Estimated by a model fitted to DFT

{"formula": "film of TiB2(0001) on CuAl2(101)", "xc": "surrogate r2SCAN+rVV10", "work of separation [J/m²]": 4}
{"formula": "film of PtSn(10-11) on InAs(100)", "xc": "surrogate r2SCAN+rVV10", "remark": "this method failed a lab check: work of separation", "work of separation [J/m²]": 1.6}
{"formula": "film of TiW(111) [bcc (111)] on YCu5(0001)", "xc": "surrogate r2SCAN+rVV10", "work of separation [J/m²]": 3.6}
{"formula": "film of bcc W(110) on Hf5Ge3(10-10)", "xc": "surrogate r2SCAN+rVV10", "work of separation [J/m²]": 5.2}